Output of a DFT surrogate for possibly hypothetical materials (not first-principles results)

Compound, Space group, System, Theory, Remark, Result
"amorphous aluminum silicon titanium oxide (Si/(Al+Si+Ti) = 0.3, Ti/(Al+Si+Ti) = 0.27)", -, -, ML-r2SCAN+rVV10, a learned potential made the glass, Young's modulus 104 GPa
"amorphous Ge-S-Sb (35 at.% S and 25 at.% Sb, balance Ge)", -, -, ML-r2SCAN+rVV10, a learned potential made the glass, Young's modulus 37.5 GPa
monoclinic Pt2ScY, P2_1/m, (100) facet, ML-DFT (r2SCAN), -, work function 3.31 eV
orthorhombic ScCuBaTeSe2, Cmcm, -, ML-r2SCAN and r2SCAN+rVV10, -, electronic permittivity 8.2
tetragonal UMg4ON4, I4/m, -, ML-DFT (r2SCAN), -, hole mass 1.67 m_e
MgPd on ZnO(0001), -, -, ML-DFT (r2SCAN), -, interface energy -0.89 J/m²
rhombohedral scandium(III) fluoride, R-3c, "fluorine interstitial, growth conditions most conducive to defect formation", ML-r2SCAN with HSE06 band edges, further charges may be stable, formation energy with Fermi level in mid gap 0.06 eV
Ca4Ni3FeO12, P-1, -, ML-r2SCAN+U, -, energy of formation -1.94 eV/atom
β-In0.5Ga1.5O3–β-In0.25Ga1.75O3 heterointerface grown on β-Ga2O3(−201), -, -, an ML model of a dielectric-dependent hybrid+SOC, this method failed a lab check, electron barrier from the first layer into the second 0.12 eV
Ir impurity in Al at T = 450 K, -, -, ML-DFT (r2SCAN), -, free energy of segregation to grain boundaries -0.63 eV
tetragonal CuNb3Sc4, P4/mmm, -, ML-DFT (r2SCAN), -, predicted band gap 0.00 eV
ML arsenene/Tl(10-10), -, -, ML-r2SCAN+rVV10 with HSE06 band edges, this method failed a lab check, electron barrier 0.52 eV